| Compound | Symmetry | Theory | Predicted energy band gap [eV] |
|---|---|---|---|
| Na12Ir3MoF28 | Immm | ML-DFT (r2SCAN) | 0.11 |
| La11AlF36 | P1 | ML-DFT (r2SCAN) | 6.94 |
| Na2HfPt6 | P-31m | ML-DFT (r2SCAN) | 0.00 |
| Cs4OI2 | C2 | ML-DFT (r2SCAN) | 1.80 |
| Sr3Sc3TaSi2O14 | P321 | ML-TASK | 5.60 |
| Mg2BaTa3N6 | C2/m | ML-DFT (r2SCAN) | 0.00 |
| Zn4Cd2Te3Se3 | P-4m2 | ML-r²SCAN+rVV10 | 1.25 |
| W2TeN | P-6m2 | ML-DFT (r2SCAN) | 0.00 |